Estimates for ideal, clean interfaces

Ca2SnO4(010)/VFeSb(110) junction by surrogate r2SCAN+rVV10 -> work of separation 2.36 J/m²
P42/mnm MnO2(100) on Fm-3m SrS(100) by surrogate r2SCAN+rVV10 -> work of separation 0.97 J/m²
VB2(10-11)/CoGe2(201) junction by surrogate r2SCAN+rVV10 -> work of separation 2.85 J/m²
fcc Co(100)/CsICl2(11-20) junction by surrogate r2SCAN+rVV10 (remark: this method failed a lab check: work of separation) -> work of separation 1.76 J/m²
C2/m TaAs2(20-1) on Pm-3n V3Sb(100) by surrogate r2SCAN+rVV10 -> work of separation 3.1 J/m²
ScAs(100)/Tc(0001) junction by surrogate r2SCAN+rVV10 -> work of separation 2.69 J/m²
FeB(110)/SnF3(100) junction by surrogate r2SCAN+rVV10 (remark: this method failed a lab check: work of separation) -> work of separation 0.54 J/m²
NbRu(110)/MoP(10-10) junction by surrogate r2SCAN+rVV10 -> work of separation 4.22 J/m²
Pm-3n W(110) on Pnma BaI2(100) by surrogate r2SCAN+rVV10 (remark: this method failed a lab check: work of separation) -> work of separation 0.88 J/m²
CdSnAs2(101)/Na3OCl(110) junction by surrogate r2SCAN+rVV10 -> work of separation 0.75 J/m²
TbZn(100)/Ta2B(001) junction by surrogate r2SCAN+rVV10 -> work of separation 3.71 J/m²
SrSn(111)/IrSi(101) junction by surrogate r2SCAN+rVV10 -> work of separation 1.83 J/m²
Fm-3m Ag(111) on I4/mmm Y2BiO2(103) by surrogate r2SCAN+rVV10 -> work of separation 1.18 J/m²
Ti5Si3(10-11)/Rb2Se3(010) junction by surrogate r2SCAN+rVV10 (remark: this method failed a lab check: work of separation) -> work of separation 2.39 J/m²
Pca21 ZrO2(210) on Pmc21 ScAlN2(100) [wurtzite (11-20)] by surrogate r2SCAN+rVV10 -> work of separation 2.08 J/m²
P-3m1 HfTe2(0001) on R-3m CdCl2(0001) by surrogate r2SCAN+rVV10 (remark: this method failed a lab check: work of separation) -> work of separation 0.26 J/m²
I4/m Ti5Te4(100) on Fm-3m Cs2TeBr6(111) by surrogate r2SCAN+rVV10 (remark: this method failed a lab check: work of separation) -> work of separation 0.33 J/m²
Ti2GaN(0001)/Zr5Te4(100) junction by surrogate r2SCAN+rVV10 -> work of separation 2.02 J/m²
Pm-3m ThRh3(100) on I4/mcm CuAl2(110) by surrogate r2SCAN+rVV10 -> work of separation 5.9 J/m²
Pm-3m TmTl(111) on P4/nmm BiOF(001) by surrogate r2SCAN+rVV10 (remark: this method failed a lab check: work of separation) -> work of separation 1.86 J/m²
Hf(10-11)/Sc2O2S(0001) junction by surrogate r2SCAN+rVV10 (remark: this method failed a lab check: work of separation) -> work of separation 2.08 J/m²
Ni2B(101)/BaBr2(001) junction by surrogate r2SCAN+rVV10 (remark: this method failed a lab check: work of separation) -> work of separation 0.77 J/m²
Fm-3m Au(100) on R-3m CdCN2(01-12) by surrogate r2SCAN+rVV10 (remark: this method failed a lab check: work of separation) -> work of separation 0.83 J/m²
Pt2B(0001)/CaH2(001) junction by surrogate r2SCAN+rVV10 (remark: this method failed a lab check: work of separation) -> work of separation 1.88 J/m²
Pm-3n W(110) on I4/mmm La2BiO2(101) by surrogate r2SCAN+rVV10 -> work of separation 2.69 J/m²
Gd2BiO2(103)/CaMg2N2(0001) junction by surrogate r2SCAN+rVV10 (remark: this method failed a lab check: work of separation) -> work of separation 0.86 J/m²
Sn(100)/Pb(111) junction by surrogate r2SCAN+rVV10 -> work of separation 0.98 J/m²
SiGe(110)/orthorhombic BaTiO3(010) junction by surrogate r2SCAN+rVV10 -> work of separation 1.72 J/m²
Fm-3m Pd(100) on I4/mcm Hf2Ge(211) by surrogate r2SCAN+rVV10 -> work of separation 4.85 J/m²
film of Ag(111) on tungsten carbide-structured MoC(10−11) by surrogate r2SCAN+rVV10 (remark: this method has passed no lab check, and failed one on pairs that react) -> work of separation 2.35 J/m²
P-31m PbSb2O6(10-11) on Pbcn Rh2O3(001) by surrogate r2SCAN+rVV10 -> work of separation 1.63 J/m²
Ti2AlC(0001)/Ir2Si(010) junction by surrogate r2SCAN+rVV10 -> work of separation 5.75 J/m²